Surrogate-model predictions

Task: estimate the ML-r2SCAN+rVV10 result for Y(0001) on CaTiO3(100) (orthorhombic perovskite structure) (remark: this method failed a lab check: a work of adhesion's change between two substrates).
Answer: interfacial work of separation 2.2 J m⁻²

Task: estimate the ML-r2SCAN+rVV10 result for P21/c Pt5Se4(001) on P212121 Rb2S5(001) (remark: this method failed a lab check: work of separation).
Answer: interfacial work of separation 0.6 J m⁻²

Q: What does ML-r2SCAN+rVV10 give for Pm-3m SrHg(110) on Fm-3m Rh(100)?
A: The interfacial work of separation is 3 J m⁻².

Q: What does ML-r2SCAN+rVV10 give for the cubic ScAl3(100)/tetragonal ZrH2(101) interface?
A: The interfacial work of separation is 2.3 J m⁻².

Q: What does ML-r2SCAN+rVV10 give for P63mc MgTe(11-20) on Cmcm InI(010)?
A: The interfacial work of separation is 0.2 J m⁻².

Task: estimate the ML-r2SCAN+rVV10 result for the fcc Pd(110)/orthorhombic ScAlN2(010) [wurtzite (10-10)] interface (remark: this method failed a lab check: work of separation).
Answer: interfacial work of separation 2.7 J m⁻²

Task: estimate the ML-r2SCAN+rVV10 result for Ta(110) in contact with VSi-terminated V3Si(001) (remark: this method has passed no lab check, and failed one on pairs that react).
Answer: interfacial work of separation 4.9 J m⁻²

Q: What does ML-r2SCAN+rVV10 give for the ferroelectric orthorhombic HfO2(100)/tetragonal CsAuCl3(001) interface?
A: The interfacial work of separation is 0.4 J m⁻².

Q: What does ML-r2SCAN+rVV10 give for the cubic HfB12(100)/tetragonal TiGa3(001) interface?
A: The interfacial work of separation is 3.8 J m⁻².

Q: What does ML-r2SCAN+rVV10 give for the face-centered cubic Ag(111)/AlB2-type ThNi2(10-10) interface?
A: The interfacial work of separation is 2.5 J m⁻².

Task: estimate the ML-r2SCAN+rVV10 result for the rhombohedral AlF3(10-14)/orthorhombic AlTaO4(010) interface.
Answer: interfacial work of separation 1.4 J m⁻²

Task: estimate the ML-r2SCAN+rVV10 result for the cubic CoAl2O4(100)/cubic ScF3(100) interface.
Answer: interfacial work of separation 2.5 J m⁻²

Q: What does ML-r2SCAN+rVV10 give for the hexagonal Tm(10-10)/NaCl-type ThSe(100) interface?
A: The interfacial work of separation is 1.6 J m⁻².

Q: What does ML-r2SCAN+rVV10 give for P63/mmc TaS2(0001) on P63/mmc Hf2S(10-10)?
A: The interfacial work of separation is 1.6 J m⁻².

Q: What does ML-r2SCAN+rVV10 give for Mo(110) on Sn-ended Zr2SnC(0001) (211 MAX structure) (remark: this method has passed no lab check, and failed one on pairs that react)?
A: The interfacial work of separation is 3.6 J m⁻².

Q: What does ML-r2SCAN+rVV10 give for the WC-type ZrTe(10-10)/hexagonal Nd(0001) interface?
A: The interfacial work of separation is 1.6 J m⁻².

Task: estimate the ML-r2SCAN+rVV10 result for P63/mmc Be(0001) on R-3m KLaTe2(0001) (remark: this method failed a lab check: work of separation).
Answer: interfacial work of separation 0.4 J m⁻²

Task: estimate the ML-r2SCAN+rVV10 result for I4/mmm Y2BiO2(103) on Fd-3m Si(110) (remark: this method failed a lab check: work of separation).
Answer: interfacial work of separation 1.6 J m⁻²

Q: What does ML-r2SCAN+rVV10 give for the tetragonal ZnF2(101)/rhombohedral CaMgC2O6(10-11) interface?
A: The interfacial work of separation is 0.8 J m⁻².

Task: estimate the ML-r2SCAN+rVV10 result for R-3c Ni3C(10-14) on P-3m1 Co2AlSi2(11-20).
Answer: interfacial work of separation 4.1 J m⁻²

Task: estimate the ML-r2SCAN+rVV10 result for Pm-3m NbIr3(111) on R-3m Ba3V2O8(0001) (remark: this method failed a lab check: work of separation).
Answer: interfacial work of separation 1 J m⁻²

Task: estimate the ML-r2SCAN+rVV10 result for Fe(110) on Ta-ended Ta2B(001) (CuAl2 structure) (remark: this method has passed no lab check, and failed one on pairs that react).
Answer: interfacial work of separation 5.2 J m⁻²

Task: estimate the ML-r2SCAN+rVV10 result for Pm-3n Cr3Si(111) on Fm-3m BaSe(100) (remark: this method failed a lab check: work of separation).
Answer: interfacial work of separation 1.3 J m⁻²

Task: estimate the ML-r2SCAN+rVV10 result for the α-Ta(110)/trigonal BaSb2O6(10-11) interface (remark: this method failed a lab check: work of separation).
Answer: interfacial work of separation 3.7 J m⁻²